Estimates for ideal, clean interfaces

## cubic ZnS(110)/cubic SrO(100)
estimated r²SCAN+rVV10 results
work of separation per unit area: 0.7 J m⁻²

## CuZn(110)–FeB-type HfSi(210) interface
estimated r²SCAN+rVV10 results
remark: this method has passed no lab check, and failed one on pairs that react
interface separation energy: 2.65 J m⁻²

## Fd-3m ZnCr2O4(110) on F-43m GaSb(110)
estimated r²SCAN+rVV10 results
work of separation per unit area: 1.28 J m⁻²

## rhombohedral LaAlO₃(101̄4)/cubic KCl(110)
estimated r²SCAN+rVV10 results
work of separation per unit area: 0.55 J m⁻²

## tetragonal TiH₂(101)/rhombohedral NaHoS₂(101̄4)
estimated r²SCAN+rVV10 results
remark: this method failed a lab check: work of separation
work of separation per unit area: 0.74 J m⁻²

## tetragonal CoSn₂(100)/tetragonal Ti₄O₅(100)
estimated r²SCAN+rVV10 results
work of separation per unit area: 1.77 J m⁻²

## tetragonal SrNb₄O₆(001)/cubic NiAl(110)
estimated r²SCAN+rVV10 results
work of separation per unit area: 1.5 J m⁻²

## hexagonal Er(0001)/tetragonal MoSi₂(110)
estimated r²SCAN+rVV10 results
work of separation per unit area: 3.62 J m⁻²